Machine-learning estimates for known or invented materials (not calculations):

Compound, Symmetry, Method, Estimated band gap [eV]
O7PtCs32Te24, "P1, triclinic", ML-HSE, 1.5